Values estimated by a neural network (not simulated directly):

amorphous Ta54Sb28Si18 oxide
functional: ML-HSE06
remark: a learned potential made the glass
estimated Eg including tail states: 4.58 eV

amorphous Si54Sc23Al16Y7 oxynitride with 26% N
functional: ML-r2SCAN
remark: a learned potential made the glass
estimated Eg including tail states: 3.35 eV

amorphous germanium scandium oxide (Sc/(Ge+Sc) = 0.2)
functional: ML-r2SCAN
remark: a learned potential made the glass
estimated Eg including tail states: 3.65 eV

amorphous lanthanum silicon yttrium oxide (Si/(La+Si+Y) = 0.29, Y/(La+Si+Y) = 0.23)
functional: ML-HSE06
remark: a learned potential made the glass
estimated Eg including tail states: 5.37 eV

a-As–Te–Se (19 at.% As, 31 at.% Te and 50 at.% Se)
functional: ML-HSE06
remark: a learned potential made the glass
estimated bandgap energy with band tails omitted: 1.67 eV

a-Ge–Si–As–Te (29 at.% Ge, 25 at.% Si, 5 at.% As and 41 at.% Te)
functional: ML-HSE06
remark: a learned potential made the glass
estimated bandgap energy with band tails omitted: 1.43 eV

amorphous aluminum lanthanum silicon oxide (La/(Al+La+Si) = 0.32, Si/(Al+La+Si) = 0.07)
functional: ML-r2SCAN
remark: a learned potential made the glass
estimated Eg including tail states: 4.19 eV

amorphous As97Mg3 oxynitride with 27% N
functional: ML-HSE06
remark: a learned potential made the glass
estimated Eg including tail states: 3.28 eV

a-SiTaON (31.7 at.% Si, 4.7 at.% Ta, 40 at.% O and 23.5 at.% N)
functional: ML-HSE06
remark: a learned potential made the glass
estimated Eg including tail states: 3.36 eV

a-Ge–Sb–Te–Se (13 at.% Ge, 4 at.% Sb, 73 at.% Te and 10 at.% Se)
functional: ML-r2SCAN+D3
remark: a learned potential made the glass
estimated bandgap energy with band tails omitted: 0.97 eV

amorphous silicon strontium scandium lanthanum oxide (Sr/(Si+Sr+Sc+La) = 0.34, Sc/(Si+Sr+Sc+La) = 0.13, La/(Si+Sr+Sc+La) = 0.07)
functional: ML-r2SCAN
remark: a learned potential made the glass
estimated Eg including tail states: 4.38 eV

a-MgTaSiON (15.7 at.% Mg, 13.3 at.% Ta, 11.3 at.% Si, 35.8 at.% O and 23.9 at.% N)
functional: ML-HSE06
remark: a learned potential made the glass
estimated Eg including tail states: 3.59 eV